Output of a DFT surrogate for real and hypothetical materials:

ML-r2SCAN+rVV10 run on Sc3Tl3S (P21/m) finished: volume = 23.0 Å³/atom
ML-r2SCAN+rVV10 run on Ga2POS2 (P21) finished: volume = 20.1 Å³/atom
ML-r2SCAN run on K2Hf3B3 (I4/mmm) finished: volume = 22.3 Å³/atom
ML-r2SCAN run on Tl18O5Te3 (P21/m) finished: volume = 28.5 Å³/atom
ML-r2SCAN run on Bi4MoTi12 (I4/mmm) finished: volume = 18.9 Å³/atom
ML-r2SCAN run on CaLu(AsO4)2 (I-4) finished: volume = 11.7 Å³/atom
ML-r2SCAN run on Ca11Si9As16 (P1) finished: volume = 23.8 Å³/atom
ML-r2SCAN run on Ni3Au3Ga2 (Pmmm) finished: volume = 13.8 Å³/atom